Estimated by a model fitted to DFT

Crystal	Functional	Remark	Result
P63/mmc Ta2AlC(0001) on Pm-3m TiRe(100)	ML-estimated r²SCAN+rVV10	-	work of interfacial separation 5.96 J/m^2
film of K2Te(110) (Fm-3m) on Sr3SiO(100) (Pnma)	ML-estimated r²SCAN+rVV10	-	work of interfacial separation 0.43 J/m^2
Fm-3m ZrB12(100) on I4/mcm Ir3Si(001)	ML-estimated r²SCAN+rVV10	-	work of interfacial separation 5.27 J/m^2
film of Pt3Sn(111) on VSi2(0001) (C40 structure)	ML-estimated r²SCAN+rVV10	this method has passed no lab check, and failed one on pairs that react	work of separation (WoS) 3.69 J/m^2
film of Ti3O(10-10) (P-31c) on NiSi2(110) (Fm-3m)	ML-estimated r²SCAN+rVV10	-	work of interfacial separation 3.03 J/m^2
film of MnIr(110) (P4/mmm) on HgCdTe2(100) (P-4m2) [zincblende (110)]	ML-estimated r²SCAN+rVV10	this method failed a lab check: work of separation	work of interfacial separation 1.91 J/m^2
film of NiSb(0001) (P63/mmc) on Cu2HgSiSe4(010) (Pmn21)	ML-estimated r²SCAN+rVV10	this method failed a lab check: work of separation	work of interfacial separation 1.81 J/m^2
P3121 BaZnO2(10-12) on F-43m CdS(110)	ML-estimated r²SCAN+rVV10	-	work of interfacial separation 1.18 J/m^2
Im-3m Mo(111) on Im-3m Ir3Ge7(110)	ML-estimated r²SCAN+rVV10	-	work of interfacial separation 3.75 J/m^2
film of KLaS2(0001) (R-3m) on HfO2(101) (P42/nmc)	ML-estimated r²SCAN+rVV10	-	work of interfacial separation 0.36 J/m^2
film of AgCd2GaS4(110) (Pmn21) on HfZrO4(101) (P-1) [baddeleyite (-101)]	ML-estimated r²SCAN+rVV10	-	work of interfacial separation 0.72 J/m^2
film of BaTiO3(11-20) (R3m) on InN(11-20) (P63mc)	ML-estimated r²SCAN+rVV10	-	work of interfacial separation 0.91 J/m^2
film of TiRu(100) (Pm-3m) on Rb2SnCl6(110) (Fm-3m)	ML-estimated r²SCAN+rVV10	this method failed a lab check: work of separation	work of interfacial separation 1.89 J/m^2
film of CoGe2(110) (Cmce) on TiAlN2(001) (P4/mmm) [rock salt (100)]	ML-estimated r²SCAN+rVV10	-	work of interfacial separation 2.81 J/m^2
film of HfSe3(001) (P21/m) on BaSrTi2O6(110) (I4mm) [perovskite (100)]	ML-estimated r²SCAN+rVV10	-	work of interfacial separation 0.49 J/m^2
film of W(111) (Im-3m) on Nb4O5(201) (P42/nmc)	ML-estimated r²SCAN+rVV10	-	work of interfacial separation 2.76 J/m^2
film of TaC(100) (Fm-3m) on YPO4(110) (I41/amd)	ML-estimated r²SCAN+rVV10	this method failed a lab check: work of separation	work of interfacial separation 0.79 J/m^2
film of Ru7B3(0001) (P63mc) on Ag(111) (Fm-3m)	ML-estimated r²SCAN+rVV10	-	work of interfacial separation 3.01 J/m^2
film of Nb5N6(0001) (P63/mcm) on TbHg(110) (Pm-3m)	ML-estimated r²SCAN+rVV10	-	work of interfacial separation 2.54 J/m^2
film of CdTe(110) (F-43m) on AgInS2(110) (I-42d)	ML-estimated r²SCAN+rVV10	-	work of interfacial separation 0.43 J/m^2
I4/mcm Mo5Si3(100) on Im-3m Li(100)	ML-estimated r²SCAN+rVV10	-	work of interfacial separation 2.35 J/m^2
film of LaPd3(100) (Pm-3m) on Sn(110) (I41/amd)	ML-estimated r²SCAN+rVV10	-	work of interfacial separation 2.88 J/m^2
film of SrTe(100) (Fm-3m) on CsF(100) (Fm-3m)	ML-estimated r²SCAN+rVV10	-	work of interfacial separation 0.45 J/m^2
film of Hf3AlN(010) (Cmcm) on MgCl2(0001) (P-3m1)	ML-estimated r²SCAN+rVV10	this method failed a lab check: work of separation	work of interfacial separation 0.34 J/m^2